Surrogate-model predictions

Task: estimate the surrogate r2SCAN+rVV10 result for HgIn(11-20) on top of KSnAs(10-10) (remark: this method failed a lab check: work of separation).
Answer: ideal work of separation (W_sep) 0.8 J m-2

Q: What does surrogate r2SCAN+rVV10 give for PrHg(111) on top of ZnSiO3(100) (remark: this method failed a lab check: work of separation)?
A: The ideal work of separation (W_sep) is 2.48 J m-2.

Task: estimate the surrogate r2SCAN+rVV10 result for NiSb(10-11) on top of Na(111).
Answer: ideal work of separation (W_sep) 1.35 J m-2

Task: estimate the surrogate r2SCAN+rVV10 result for V(110) deposited on Mo-terminated rhombohedral MoB2-type MoB2(0001) (remark: this method has passed no lab check, and failed one on pairs that react).
Answer: separation work 5.1 J m-2

Q: What does surrogate r2SCAN+rVV10 give for BaMoO3(111) on top of NdPt2(111)?
A: The ideal work of separation (W_sep) is 4.08 J m-2.

Task: estimate the surrogate r2SCAN+rVV10 result for BaMoO4(001) on top of ZnIn2Se4(100).
Answer: ideal work of separation (W_sep) 0.24 J m-2

Task: estimate the surrogate r2SCAN+rVV10 result for RuIn3(001) on top of Ag2O(100).
Answer: ideal work of separation (W_sep) 2.74 J m-2

Q: What does surrogate r2SCAN+rVV10 give for Au(100) on top of Pt2B(10-10)?
A: The ideal work of separation (W_sep) is 2.64 J m-2.

Task: estimate the surrogate r2SCAN+rVV10 result for Zn(0001) on top of Cu2ZnGeS4(103) (remark: this method failed a lab check: work of separation).
Answer: ideal work of separation (W_sep) 0.73 J m-2

Q: What does surrogate r2SCAN+rVV10 give for InTe(111) on top of Sr2Ru3O10(100)?
A: The ideal work of separation (W_sep) is 1.26 J m-2.

Task: estimate the surrogate r2SCAN+rVV10 result for Ir3Si(001) on top of Rh(100).
Answer: ideal work of separation (W_sep) 6.06 J m-2

Q: What does surrogate r2SCAN+rVV10 give for FeB(210) on top of CoGa(110)?
A: The ideal work of separation (W_sep) is 3.3 J m-2.